# A fitted model's guesses for known or invented materials (not first-principles results)

Task: estimate the ML-HSE result for RaZr(SbO4)2 (C2/m, No. 12).
Answer: double refraction 0.076

Task: estimate the ML-r²SCAN result for Ca3Pd2Ta2Al4 (Immm, No. 71).
Answer: unscreened plasma energy of the conduction electrons 3.14 eV

Task: estimate the ML-r2SCAN + SOC result for C10H22N4O10 (C2, No. 5).
Answer: valence-band spin-splitting energy 0.01 meV

Task: estimate the ML-r²SCAN result for La4NS3 (Cmmm, No. 65).
Answer: tensile modulus 123 GPa

Q: What does ML-r²SCAN give for HfTaBMo4 (Pmmm)?
A: The absorptive part of the interband relative permittivity at 0.75 eV is 52.

Q: What does ML-r2SCAN+rVV10 shifted to the HSE06 gap give for Ra3GeO (Imma)?
A: The E_onset (direct absorption, α = 10/μm) is 1.05 eV.

Q: What does ML-r2SCAN+U+rVV10 shifted to the HSE06 gap give for Fr3VBr6 (R-3c, No. 167)?
A: The RI at 589 nm (along c) is 1.81.

Q: What does ML-r²SCAN give for Mg2Cu3Ge (P63/mmc, No. 194)?
A: The σ_abs/V for a small spherical nanoparticle in water at λ = 700–1350 nm is 4.49 μm²/μm³.

Q: What does ML-r²SCAN give for Y5Os2O12 (C2/m, No. 12)?
A: The cohesive energy with SOC is 6.67 eV atom⁻¹.

Task: estimate the ML-r²SCAN result for La2Ag2Zn15 (R-3m, No. 166).
Answer: D(EF) with spin-orbit interaction 0.348 per eV per atom

Task: estimate the ML-r²SCAN result for Ca3Ga2N4 (P212121).
Answer: Fröhlich α (electrons) 0.96

Task: estimate the ML-r²SCAN result for a neutral Sr vacancy in Sr3Ge2B6O16 (P-1) (Sr-rich).
Answer: formation energy before relaxation 11.9 eV

Q: What does ML-r²SCAN give for Zn4InGa (C2/m)?
A: The unscreened plasma energy of the conduction electrons is 8.42 eV.

Task: estimate the ML-r²SCAN result for TiAgPd5Au4 (C2/m, No. 12).
Answer: C11 224 GPa

Q: What does ML-r2SCANh give for Ba5Sr2O5(O2)2 (P-1, No. 2)?
A: The predicted minimum direct energy gap is 3.67 eV.

Task: estimate the ML-r2SCAN shifted to the HSE06 gap + SOC result for Cs2PoBr2Cl4 (I4/mmm, No. 139).
Answer: no(589 nm) 2.16

Task: estimate the ML-r2SCAN+U result for Ba2GaWO6 (P-3, No. 147).
Answer: effective mass of electrons along the crystallographic c axis 3.6 m0

Q: What does ML-r²SCAN give for Zr8InCo2Ag (I4mm)?
A: The spin polarization at the Fermi level is 1 %.

Task: estimate the ML-r²SCAN result for GaZrCo (Cmcm).
Answer: tensile modulus 167 GPa

Q: What does ML-r²SCAN give for Sr2Rh4ZnGe3 (P-4m2, No. 115)?
A: The R(450 nm) is 52.1 %.

Task: estimate the ML-r²SCAN result for YPd4ZnGa2 (R-3m, No. 166).
Answer: Re εr at 633 nm wavelength -9.9

Task: estimate the ML-r²SCAN result for La2ZrAu (P4/mmm, No. 123).
Answer: energy of the lowest-lying plasmon 11.2 eV

Task: estimate the ML-r²SCAN result for Sr10Sc6Mo2O25 (R-3, No. 148).
Answer: vibrational free energy at 200 K 44.2 meV/atom

Q: What does ML-r²SCAN give for Pt2RuZn (P4/mmm)?
A: The solar energy absorption of an opaque layer is 29.2 %.

Q: What does ML-r²SCAN give for LaNiIrSnAs (P4/nmm, No. 129)?
A: The C11 is 198 GPa.

Q: What does ML-r²SCAN give for Au2Be3 (Cmcm, No. 63)?
A: The Re εr at 633 nm wavelength is -8.8.

Q: What does ML-r²SCAN give for CaV2B2AsO2 (R-3m, No. 166)?
A: The cohesive energy per atom is 5.63 eV atom⁻¹.

Task: estimate the ML-r2SCAN+rVV10 result for Tc3H12S4N3O8 (I41/a).
Answer: predicted volume deformation potential of the band gap aV 0.28 eV

Q: What does ML-r2SCAN shifted to the HSE06 gap give for AgCrZrS4 (P2)?
A: The E_onset (direct absorption, α = 1/μm) is 1.93 eV.

Q: What does ML-HSE give for YGa3N4 (C2/c)?
A: The predicted minimum direct energy gap is 2.71 eV.

Q: What does ML-r²SCAN give for Zr2BeCdAg4S8 (Cmmm, No. 65) (at 300 K)?
A: The cutoff frequency for 50% of the phonon heat transport is 39.0 cm-1.

Task: estimate the ML-r2SCAN + SOC result for Sr6Zr2Ga3F29 (I4cm, No. 108).
Answer: r2SCAN gap with SOC 6.65 eV